Approximate values from a learned model for known or invented materials (not calculations):

ML-r²SCAN run on As₁₁H₁₆C₁₁ (Pbcm) finished: total integrated IR intensity = 2711 km/mol
ML-r²SCAN run on Rb₂Sn₃US₆ (Fmmm) finished: bulk modulus = 28 GPa